Task: estimate the ML-DFT-r2SCAN result for the Mg3CuTi2(111) surface (space group Amm2).
Answer: E_surf 1.31 J/m^2

Task: estimate the ML-DFT-r2SCAN result for the Ni6NbHf(20-23) surface (space group P-6m2).
Answer: E_surf 2.53 J/m^2

Q: What does ML-DFT-r2SCAN give for the Ru11HIO47(-132) surface (space group P1)?
A: The E_surf is 0.13 J/m^2.

Task: estimate the ML-DFT-r2SCAN result for the (0001) surface of CeCaZr3N6 (space group R3m).
Answer: E_surf 1.45 J/m^2